# Estimates from a network trained on simulations for materials that may not exist (not simulated directly)

Crystal & Symmetry & Functional & B$_0$ [GPa] \\
\hline
SrCa2HfCrCoO9 & P21/m & ML-r2SCAN+U & 164 \\
HfTi$_2$N$_4$ & Cmcm & ML-DFT-r2SCAN & 272 \\
Sr$_3$LaSn$_4$Ru$_2$ & I4/mmm & ML-DFT-r2SCAN & 50.3 \\
LiSrCa2 & P4mm & ML-DFT-r2SCAN & 14.7 \\
Ta$_2$MnCo$_3$ & R$\bar{3}$m & ML-DFT-r2SCAN & 206 \\
Rh3Ir13 & Im-3m & ML-DFT-r2SCAN & 358 \\
Ca$_2$AlGe$_2$ & P4/mbm & ML-DFT-r2SCAN & 56 \\
La$_2$Nb$_{15}$Cu$_3$GeRh$_2$ & P4/mmm & ML-DFT-r2SCAN & 134 \\
CeAuSb$_2$ & P4/nmm & ML-r2SCAN+rVV10 & 74 \\
K$_2$Zn$_2$PdO$_4$ & Pbam & ML-DFT-r2SCAN & 64 \\
Sr$_{10}$CaZnMo$_8$O$_{36}$ & P2$_1$/m & ML-DFT-r2SCAN & 78 \\
Be$_3$Bi$_2$P$_4$ & P$\bar{3}$m1 & ML-r2SCAN+rVV10 & 67 \\
Ba$_2$Ag & P4$_2$/mnm & ML-DFT-r2SCAN & 14.3 \\
V$_3$MnAg$_2$C$_2$ & P3m1 & ML-DFT-r2SCAN & 153 \\
PaTi$_8$Sb$_2$P$_6$ & Cmcm & ML-DFT-r2SCAN & 129 \\
Sc$_2$SbO & Pmmn & ML-r2SCAN+U & 92 \\